Read every value below as a machine-learned estimate of what the stated method would give, not as a calculation or measurement. Some random noise has been added.

In the case of a pair of adjacent defects in Y2O3 comprising the Ge_Y substitutional defect and the vanadium interstitial (remark: all defects neutral), the pairwise binding energy from estimated HSE06 is about 2.5 eV.
In estimated r2SCAN+rVV10, the work of adhesion (energy per area to part the interface into relaxed surfaces, leaving the impurity where the energy is lower) associated with AlF3(01-12) (rhombohedral trifluoride structure) coated with Al(111), with H at a coverage of 0.80 ML at the boundary (remark: this method failed a lab check: a work of adhesion's change between two substrates) is about 0.6 J/m2.
In the case of Pb(111) in contact with rock salt-type NaCl(001) across an interface containing S at an areal density of 9.7 nm^-2 (remark: this method failed a lab check: a work of adhesion's change between two substrates), the relaxed interfacial work of separation from estimated r2SCAN+rVV10 is 0.5 J/m².
Note on substitutional P on the Si site where amorphous ErLaO3 meets Si(001) (remark: an idealized interface; a learned potential made the glass): solute segregation energy (energy with the dopant at its preferred interface site less that with it in the semiconductor) with estimated r2SCAN is -0.59 eV.
This section concerns germanium containing a single Zn interstitial and the Ru-on-Ge substitution as nearest neighbours (remark: all defects neutral), whose pairwise binding energy in estimated HSE06 is about 2.0 eV.
The estimated HSE06 prediction for the pair binding strength (energy by which the neutral pair lies below its separate neutral constituents) of substitutional Cd directly beside As occupying one Ge site in germanium is 1.5 eV.
For one Fe atom in an interstitial position trapped by the dopant-decorated vacancy P4V in Ge (remark: all defects neutral), the interstitial-to-cluster binding energy at the estimated HSE06 level of theory is about 4.1 eV.
Estimated r2SCAN predicts the bulk-to-interface segregation energy for the Fe interstitial at the interface that Si(111) forms with ScSi (remark: an idealized interface) to be -1.61 eV.
For a system consisting of a monovacancy with two P and two Be substituted in its first shell in silicon, the estimated HSE06 total neutral-cluster binding energy is about 6.54 eV.
Our estimated HSE06 estimate of the pair dissociation energy (energy needed to split the neutral pair into isolated neutral defects) for a pair of adjacent defects in β-Si3N4 comprising Zn at a site normally held by Si and a single Li interstitial is 5.5 eV.
When S at an interstitial site and substitutional O on the As site on neighbouring sites in InGaAs2 (P-4m2) (remark: all defects neutral) is treated with estimated HSE06, the binding energy is 1.51 eV.
Note on a layer of Ag(111) on a substrate of rutile-type SnO2(100) with a sheet density of 6.6e14 Cl atoms per cm² sandwiched between them (remark: this method failed a lab check: a work of adhesion's change between two substrates): impurity-modified work of separation with estimated r2SCAN+rVV10 is about 0.3 J/m².
Estimated HSE06 puts the binding energy (separated minus paired, all defects neutral) for the W_Ge substitutional defect in the first coordination shell of P occupying one Si site in SiGe (F-43m) at about 1.8 eV.
Using estimated r2SCAN+rVV10, we find that the relaxed work of separation (impurity left on the energetically preferred surface) for Pd(001) deposited over 9.8 atoms of N per square nanometre on rock salt-type TiN(001) (remark: this method has passed no lab check, and failed one on pairs that react) is 0.4 J/m².
Checked the estimated HSE06 defect-pair binding energy (all species neutral, positive for attraction) for CaF2 in which a vacant Ca site has captured the F interstitial and got 1.9 eV.
In the case of the vacancy-dopant cluster In2Sb2V in Ge (Fd-3m), the overall cluster binding energy (all species neutral, positive when more stable than the fully separated parts) from estimated HSE06 is 5.0 eV.
